# ML estimates

Compound  Functional  Remark  Ideal work of separation [J m-2]
BeF<sub>2</sub>(10-10) [P3<sub>1</sub>21]/K<sub>3</sub>P(0001) [P6<sub>3</sub>/mmc] junction  ML-r²SCAN+rVV10  this method failed a lab check  0.80
TiH<sub>2</sub>(101) [I4/mmm]/Ga<sub>2</sub>AsP(100) [P-4m2] [zincblende (110)] junction, lattice match 2  ML-r²SCAN+rVV10  this method failed a lab check  1.16
Pr<sub>2</sub>O<sub>3</sub>(0001) [P-3m1]/Y<sub>2</sub>BiO<sub>2</sub>(101) [I4/mmm] junction  ML-r²SCAN+rVV10  this method failed a lab check  1.24
Pbcn MgNb2O6(100) on Cmcm InVO4(011)  ML-r²SCAN+rVV10  this method failed a lab check  1.18
SrNb<sub>4</sub>O<sub>6</sub>(001) [P4/mmm]/Ba<sub>2</sub>ZrO<sub>4</sub>(001) [I4/mmm] junction  ML-r²SCAN+rVV10  this method failed a lab check  1.78
Fm-3m LiCl(100) on Fm-3m CaTe(100), fit 2  ML-r²SCAN+rVV10  this method failed a lab check  0.27
Ba<sub>3</sub>MgNb<sub>2</sub>O<sub>9</sub>(11-20) [P-3m1]/YIr<sub>2</sub>(100) [Fd-3m] junction  ML-r²SCAN+rVV10  this method failed a lab check  2.04
W<sub>5</sub>Si<sub>3</sub>(110) [I4/mcm]/AgCoO<sub>2</sub>(0001) [P6<sub>3</sub>/mmc] junction  ML-r²SCAN+rVV10  this method failed a lab check  2.98
I4/mmm Ca2ZnN2(001) on P4mm BaTiO3(110)  ML-r²SCAN+rVV10  this method failed a lab check  0.84
ScAl<sub>3</sub>(111) [Pm-3m]/Pr(0001) [P6<sub>3</sub>/mmc] junction  ML-r²SCAN+rVV10  this method failed a lab check  2.32
P4/nmm LaOCl(001) on Fd-3m Mg2GeO4(110)  ML-r²SCAN+rVV10  this method failed a lab check  1.10
Im-3 IrSb3(110) on F-43m NbRuSb(110)  ML-r²SCAN+rVV10  this method failed a lab check  2.54
SrS(100) [Fm-3m]/AgTaF<sub>6</sub>(102) [P4<sub>2</sub>/mcm] junction  ML-r²SCAN+rVV10  this method failed a lab check  0.85
Cu(110) [Fm-3m]/RuAl(110) [Pm-3m] junction, lattice match 3  ML-r²SCAN+rVV10  this method failed a lab check  3.62
TbTe(100) [Fm-3m]/CaPtO<sub>3</sub>(010) [Cmcm] junction  ML-r²SCAN+rVV10  this method failed a lab check  4.27
Ir(100) [Fm-3m]/ZnGa<sub>2</sub>O<sub>4</sub>(110) [Fd-3m] junction  ML-r²SCAN+rVV10  this method failed a lab check  1.90
I-4 Cu2ZnGeTe4(001) on P-4m2 InGaP2(100) [zincblende (110)]  ML-r²SCAN+rVV10  this method failed a lab check  0.87
PrH<sub>2</sub>(111) [Fm-3m]/W(110) [Im-3m] junction  ML-r²SCAN+rVV10  this method failed a lab check  2.56
Cs(110) [Im-3m]/InSe(0001) [P-6m2] junction  ML-r²SCAN+rVV10  this method failed a lab check  0.69
Cmcm CaSO4(100) on Fm-3m Ar(111)  ML-r²SCAN+rVV10  this method failed a lab check  0.17
MoP<sub>2</sub>(010) [Cmc2<sub>1</sub>]/Ba<sub>3</sub>P<sub>2</sub>O<sub>8</sub>(0001) [R-3m] junction  ML-r²SCAN+rVV10  this method failed a lab check  0.34
NbFeSb(100) [F-43m]/TiCoSb(110) [F-43m] junction, lattice match 2  ML-r²SCAN+rVV10  this method failed a lab check  3.35
CaTiO<sub>3</sub>(010) [Pnma]/GaN(110) [F-43m] junction  ML-r²SCAN+rVV10  this method failed a lab check  2.05
Ta<sub>2</sub>AlC(0001) [P6<sub>3</sub>/mmc]/LaCu<sub>2</sub>(10-11) [P6/mmm] junction  ML-r²SCAN+rVV10  this method failed a lab check  3.32